| Crystal | Space group | Case | Theory | Result |
|---|---|---|---|---|
| Mg(0001) on ZnF2(110) (rutile structure) | - | - | ML-r2SCAN+rVV10 with HSE06 band edges | electron barrier 0.60 eV |
| ZnNa2SiO4 | Pmn21 | (010) surface, from the bulk band edges | ML-HSE06 | ionization potential 5.84 eV |